Machine-learning estimates, not calculations

MoC(10-10)/MoO3(100) was studied in ML-predicted r2SCAN+rVV10 (remark: this method failed a lab check: work of separation), where its interface separation energy equals 0.67 J m-2.